Estimated by a model fitted to DFT

When Ce(001) on B-ended MgB2(10−14) (aluminium diboride structure) is calculated with surrogate r2SCAN+rVV10 (remark: this method has passed no lab check, and failed one on pairs that react), the work of separation (WoS) is 2.65 J m⁻².
When an Immm Sr2PdO3(001)/Pnma BaH2(001) stack is calculated with surrogate r2SCAN+rVV10, the work of interfacial separation is 0.78 J m⁻².
We ran surrogate r2SCAN+rVV10 on a Fm-3m Cs2PtCl6(100)/P2_1 HfZrO4(001) [ferroelectric hafnia (100)] stack and found that its work of interfacial separation is 0.24 J m⁻².
We ran surrogate r2SCAN+rVV10 on P63/mmc Re(0001) on C2/c CaGa4O7(100) (remark: this method failed a lab check: work of separation) and found that its work of interfacial separation is 2.18 J m⁻².
We ran surrogate r2SCAN+rVV10 on an I4/mmm Gd2BiO2(001)/Fm-3m Pt(100) stack and found that its work of interfacial separation is 4.15 J m⁻².
When a F-43m CdTe(110)/P6_3/mmc BaAgSb(10-10) stack is calculated with surrogate r2SCAN+rVV10, the work of interfacial separation is 0.72 J m⁻².
We ran surrogate r2SCAN+rVV10 on a Fm-3m NaI(110)/F-43m InSb(110) stack and found that its work of interfacial separation is 0.48 J m⁻².
When a Pbcn V2C(111)/P2_1/c ZrO2(11-1) stack is calculated with surrogate r2SCAN+rVV10 (remark: this method failed a lab check: work of separation), the work of interfacial separation is 2.79 J m⁻².